Estimates, from a fitted model

# ML-estimated band gap [eV]
Nd(GaS2)3: 2.67
Ga4CaSeO10: 4.49
FeC4O3As3H6Mo (P-1): 2.04
Bi3Ag3Rb2S7: 1.23
Cu1.91Bi0.09O: 2.24
MnPd(IO3)4: 1.89
AlPrIn4S9: 1.86
trigonal WSc2Cu3O9 (P-3m1): 2.31
In1.77Co0.23O3: 2.72
Gd2S2.98Bi0.02: 2.44
Ge0.94S0.06Se: 1.26
Zn0.55S0.4Ga0.45P0.6: 2.39
Ba1.9Sr0.1In2O5: 3.03
Ce0.5Ti0.5O2: 2.91
GdNaSe2: 3.02
BaZrS1.51Se1.49 (Pnma): 1.45
Y4Zn9Cd3As9P3: 0.76
B0.09Ga0.91As: 1.39
Ba2YbGaTe5 (Cmc21): 1.00
Sr3SbN0.828Cl0.092O0.06: 1.20
ZnS0.6O0.4: 2.97
SrCr2S4: 1.42
Cs8Cu2S3Br2: 3.28
Ag5S0.16Te1.84Cl: 1.05
InLi3P2: 1.84
EuMg2As2: 1.17
Bi1.08Sb0.92YO4Cl: 2.26
Si0.98Ge0.02O2: 8.50
Mg2HoSi2P5: 1.63
Ba3N2: 0.82
Zr0.7Hf0.3NiSn: 0.49
AgYSe2: 1.86